crystal	symmetry	theory	remark	result
amorphous Zn77Sn15Ga8 oxide	-	ML-r2SCAN+rVV10	a learned potential made the glass	elastic modulus 101 GPa
RhSnTe	P21/c	ML-GW (G0W0@r2SCAN)	-	predicted bandgap 0.6 eV